Estimated by a model fitted to DFT

{"compound": "cubic Nb3Pt (111) on top of hexagonal Sr3GaN3 (0001)", "method": "ML-predicted r2SCAN+rVV10", "remark": "this method failed a lab check: work of separation", "separation work [J/m2]": 3.38}
{"compound": "orthorhombic IrGe (001) on top of hexagonal Re (0001)", "method": "ML-predicted r2SCAN+rVV10", "separation work [J/m2]": 3.72}